Values estimated by a neural network for real and hypothetical materials (not simulated directly)

Crystal & Theory & Remark & Static dielectric constant \\
\hline
tin barium aluminum oxide glass (Ba/(Sn+Ba+Al) = 0.38, Al/(Sn+Ba+Al) = 0.11) & ML-r²SCAN & a learned potential made the glass & 13.3 \\
amorphous Au45Sn29Si26 oxide & ML-r²SCAN & a learned potential made the glass & 11.1 \\
amorphous Zn72Ge15Mg9Sn4 oxide & ML-r²SCAN & a learned potential made the glass & 11.8 \\
silicon titanium aluminum zinc oxide glass (Ti/(Si+Ti+Al+Zn) = 0.19, Al/(Si+Ti+Al+Zn) = 0.18, Zn/(Si+Ti+Al+Zn) = 0.09) & ML-r²SCAN & a learned potential made the glass & 6.70 \\
Si$_{0.112}$B$_{0.573}$N$_{0.315}$:H glass (11 at.% H, 2.636 g/cc) & ML-r²SCAN & a learned potential made the glass & 11.6 \\
amorphous Zr54Si32Y14 oxide & ML-r²SCAN & a learned potential made the glass & 15.1 \\
Se-Ti-As glass (36 at.% Ti and 13 at.% As, balance Se) & ML-r²SCAN & a learned potential made the glass & 21.0 \\
IGO glass (Ga:In = 86:14) & ML-r²SCAN & a learned potential made the glass & 11.9 \\
As-Se-Ge-Ga glass (25 at.% Se, 18 at.% Ge and 9 at.% Ga, balance As) & ML-r²SCAN & a learned potential made the glass & 16.1 \\
aluminum silicon hafnium phosphorus oxide glass (Si/(Al+Si+Hf+P) = 0.36, Hf/(Al+Si+Hf+P) = 0.16, P/(Al+Si+Hf+P) = 0.04) & ML-r²SCAN & a learned potential made the glass & 7.30 \\
silicon magnesium yttrium oxide glass (Mg/(Si+Mg+Y) = 0.32, Y/(Si+Mg+Y) = 0.13) & ML-r²SCAN & a learned potential made the glass & 7.6 \\
IGTO glass (Sn:Ga:In = 63:20:17) & ML-r²SCAN & a learned potential made the glass & 14.4 \\
tungsten aluminum zirconium oxide glass (Al/(W+Al+Zr) = 0.27, Zr/(W+Al+Zr) = 0.23) & ML-r²SCAN & a learned potential made the glass & 10.4 \\
silicon sodium titanium oxide glass (Si$_{0.78}$Na$_{0.13}$Ti$_{0.09}$O$_{1.805}$) & ML-r²SCAN & a learned potential made the glass & 5.04 \\
amorphous Si35Co33Ca20B12 oxide & ML-r²SCAN & a learned potential made the glass & 8.1 \\
tin gallium sodium oxide glass (Sn$_{0.83}$Ga$_{0.13}$Na$_{0.04}$O$_{1.875}$) & ML-r²SCAN & a learned potential made the glass & 14.1 \\